Compound, Space group, System, Theory, Result
HfO(CO3), "Pbca, #61", -, ML-r2SCAN+rVV10 shifted to the HSE06 gap, long-wavelength Δn 0.103
Ni4ErB, "C2/c, #15", -, ML-DFT (r2SCAN), figure of merit ρλ along the optimal transport axis 11.6 ×10⁻¹⁶ Ω m²
Na3Cu2AgAu2, "Amm2, #38", -, ML-DFT (r2SCAN), figure of merit ρλ along the optimal transport axis 14.5 ×10⁻¹⁶ Ω m²
Hf3ZrZn3Si2Rh5, Cmce, -, ML-DFT (r2SCAN), ⟨ε_2^inter⟩ (800–2500 nm) 35.2
SrPd6SiBi3, "P-6m2, #187", -, ML-DFT (r2SCAN), total DOS at the Fermi energy calculated with SOC 0.399 per eV per atom
La3Mg6Ga5Co12, "P6/mmm, #191", -, ML-DFT (r2SCAN), reflectance at a wavelength of 450 nm 51.5 %
V4Si, I4/mmm, -, ML-DFT (r2SCAN), luminous transmittance of a 10 nm thick film 17.7 %
Sr6Cu3Sb6As5P3, "Cmc21, #36", -, ML-r2SCAN+rVV10, imaginary part of the interband dielectric function at 3 eV 11.0
NaScOSe, "P3m1, #156", -, ML-DFT (r2SCAN), predicted direct gap E_g^dir 2.93 eV
Ni7O2(AsO6)(AsO4), "Imma, #74", -, ML-r2SCAN shifted to the HSE06 gap, direct optical absorption coefficient α at λ = 589 nm 0.0 per μm
Tl3SbI6, "P21/c, #14", H interstitial, "ML-r2SCAN+rVV10, against HSE06's band edges", deepest defect level measured from the nearest band edge 1.01 eV
Ca8LaSbTe5Se5, "C2/m, #12", -, ML-DFT (r2SCAN), atomization energy per atom 4.36 eV/atom
Na2CeP2, "P-3m1, #164", -, ML-hybrid DFT (HSE06), reflectance R (hν < E_g) 0.239
MnCu2InN, "P4/mmm, #123", -, ML-DFT (r2SCAN), reflectivity at the dip 44.0 %
MnSb2O4, C2/m, -, ML-r2SCAN+rVV10 shifted to the HSE06 gap, predicted offset of the absorption onset above the band gap 0.409 eV
SmBaSi2, "Cmcm, #63", -, ML-DFT (r2SCAN), cell volume per atom 27.9 Å^3/atom